CuGeLiTe4Zn (P21/m, monoclinic) by ML-r2SCAN meta-GGA → electronic part of the relative permittivity at the r²SCAN level 10.5
B3N7Na12 (P1, triclinic) by ML-r2SCAN meta-GGA → ion-clamped dielectric constant 3.36